# Approximate values from a learned model (not calculations)

Cu14IrPt [Pmma] by ML-r2SCAN => electron-phonon resistivity at 300 K 7.2 micro-ohm cm
PbY$_{2}$Si$_{2}$S$_{8}$ [Cc, #9] by ML-r2SCAN => estimated bandgap 2.81 eV
TaNiAs [Pnma] by ML-PBEsol => incompressibility 219 GPa
GaAs2Se3 [P63/mmc] by ML-vdW-DF3-opt2 => formation energy -0.17 eV/atom
Na$_{3}$Ga$_{3}$Co$_{2}$Br$_{14}$ [P2$_{1}$, #4] by ML-HSE06 => estimated bandgap 3.53 eV
Ca4Cr2As2Se3O9 [P21] by ML-r2SCAN+U and HSE06 => static dielectric constant ε$_{0}$ 10.8
Sr$_{3}$BiN (110)/hexagonal MoTe$_{2}$ (0001) by ML-r2SCAN+rVV10 with HSE06 band edges => VBM of the film relative to the substrate 1.02 eV
TiFe/diamond (100) metal-semiconductor junction by ML-r2SCAN => interface energy 3.22 J m-2
CaSc$_{5}$Au$_{6}$ [P$\bar{3}$, #147] by ML-r2SCAN => plasma frequency 3.53 eV
MoAlB$_{4}$ [P6/mmm, #191] by ML-r2SCAN => incompressibility 243 GPa
U2PdPt3 [P63/mmc] by ML-r2SCAN => formation energy -0.84 eV/atom
amorphous Cr42Cu35Zr23 oxynitride with 12% N by ML-r2SCAN+rVV10 (remark: a learned potential made the glass) => per-atom formation energy -2.22 eV/atom
Cu$_{3}$Co$_{2}$S$_{8}$ [P$\bar{1}$, #2] by ML-HSE06 => estimated bandgap 0.00 eV
Ba (110)/Ti-terminated Ti$_{3}$AlC$_{2}$ (0001) stack by ML-r2SCAN+rVV10 (remark: this method failed a lab check) => work of separation W$_{sep}$ 1.82 J m-2
ZrC (100)/GeSe monolayer contact by ML-r2SCAN+rVV10 with HSE06 band edges (remark: this method failed a lab check) => electron barrier height 1.08 eV
a-Se$_{0.45}$Ag$_{0.26}$S$_{0.23}$Bi$_{0.06}$ by ML-r2SCAN+rVV10 (remark: a learned potential made the glass) => mass per unit volume 5.62 g/cm3
Ca$_{6}$Hg$_{2}$Bi$_{3}$Br$_{3}$Cl$_{4}$ [I4$_{1}$/amd, #141] by ML-r2SCAN => incompressibility 26.4 GPa
Zn$_{5}$Be$_{4}$Fe$_{3}$Si$_{6}$O$_{24}$ [P1, #1] by ML-r2SCAN+U => modulus of elasticity in shear 56 GPa
Mn$_{3}$Ir$_{5}$ [Cmmm, #65] by ML-PBEsol => electron-phonon resistivity at 300 K 19.8 micro-ohm cm
P63/mmc NiSb(10-11) on F-43m ZnS(110) by ML-r2SCAN+rVV10 with HSE06 band edges (remark: this method failed a lab check) => electron barrier height 1.61 eV
Hf$_{3}$MgCrCo$_{3}$B$_{16}$ [Imm2, #44] by ML-r2SCAN => plasma frequency 2.21 eV
Ni$_{3}$Ge/diamond (111) metal-semiconductor junction by ML-r2SCAN with HSE06 band edges (remark: this method failed a lab check) => electron barrier height 4.32 eV
Ti$_{2}$ZnCuO$_{6}$ [Pnma, #62] by ML-PBEsol+U => high-frequency dielectric constant 6.71
Ba$_{4}$Rh$_{2}$CuZn [P$\bar{6}$m2, #187] by ML-r2SCAN => electron-phonon resistivity at 300 K 44.9 micro-ohm cm